Q: What does ML-r2SCAN with HSE06 band edges give for K(i) in K3Mo2O8 (C2/c) (at the defect's most favorable μ limit) (remark: further charges may be stable)?
A: The defect formation energy E^f for a mid-gap Fermi level is 0.19 eV.